Surrogate-model predictions

Calculations on the KHoS2 (10-14)/PZT 50/50 (110) [perovskite (100)] interface with surrogate r2SCAN+rVV10 yield a W_sep of 1.49 J/m^2. Calculations on the hexagonal boron nitride (0001)/Ba2TiSi2O8 (100) interface with surrogate r2SCAN+rVV10 yield a W_sep of 0.31 J/m^2. Calculations on the V3B4 (001)/neodymium monoselenide (100) interface with surrogate r2SCAN+rVV10 yield a W_sep of 2.6 J/m^2. Calculations on the Hf3AlN (001)/lead selenide (111) interface with surrogate r2SCAN+rVV10 (remark: this method failed a lab check: work of separation) yield a W_sep of 1.91 J/m^2.